Estimates for ideal, clean interfaces

cubic Yb(110) on top of cubic BaF2(110) was studied in ML-predicted r2SCAN+rVV10 (remark: this method failed a lab check: work of separation), where its interface separation energy equals 0.83 J/m2.
face-centered cubic Pb(111) on top of tetragonal YB4(100) was studied in ML-predicted r2SCAN+rVV10, where its interface separation energy equals 1.75 J/m2.
Within ML-predicted r2SCAN+rVV10, I222 Ag2BaSnS4(001) on P4/mmm K2PdCl4(001) is found to have an interface separation energy of 0.32 J/m2.
I4/mmm ZrAl3(101) on Fm-3m TiN(100) was studied in ML-predicted r2SCAN+rVV10, where its interface separation energy equals 1.76 J/m2.
Within ML-predicted r2SCAN+rVV10, cubic LaB6(111) on top of hexagonal SrAg5(0001) is found to have an interface separation energy of 1.6 J/m2.
tetragonal Th2N2Te(103) on top of cubic BP(110) was studied in ML-predicted r2SCAN+rVV10, where its interface separation energy equals 1.31 J/m2.
Within ML-predicted r2SCAN+rVV10, NiAl(110) on top of wurtzite-structured GaN(10−10) (remark: this method failed its lab check) is found to have a work of interfacial separation per unit area of 1.88 J/m2.
Within ML-predicted r2SCAN+rVV10, hexagonal Zr5Ge3(0001) on top of tetragonal Fe2B(101) is found to have an interface separation energy of 3.37 J/m2.
rhombohedral RbErO2(10-14) on top of rhombohedral YOF(0001) was studied in ML-predicted r2SCAN+rVV10, where its interface separation energy equals 0.59 J/m2.
Within ML-predicted r2SCAN+rVV10, tetragonal NbAs(001) on top of hexagonal Re(10-11) is found to have an interface separation energy of 5.11 J/m2.
monoclinic TaAs2(20-1) on top of α-V3S(110) was studied in ML-predicted r2SCAN+rVV10, where its interface separation energy equals 2.69 J/m2.
Within ML-predicted r2SCAN+rVV10, cubic GeTe(110) on top of tetragonal MgSiAs2(100) is found to have an interface separation energy of 0.57 J/m2.
marcasite-type NiSb2(010) on top of B1 MgO(100) was studied in ML-predicted r2SCAN+rVV10 (remark: this method failed a lab check: work of separation), where its interface separation energy equals 0.43 J/m2.
Within ML-predicted r2SCAN+rVV10, rhombohedral PtTe(0001) on top of orthorhombic GeSe(100) (remark: this method failed a lab check: work of separation) is found to have an interface separation energy of 0.42 J/m2.
Within ML-predicted r2SCAN+rVV10, orthorhombic Ag3AsS4(110) on top of wurtzite-stannite Cu2HgSiSe4(110) is found to have an interface separation energy of 0.55 J/m2.
Within ML-predicted r2SCAN+rVV10, Zr(0001) on top of N-terminated ε-Fe2N-structured Ta2N(−12−11) (remark: this method has passed no lab check, and failed one on pairs that react) is found to have a work of interfacial separation per unit area of 4.74 J/m2.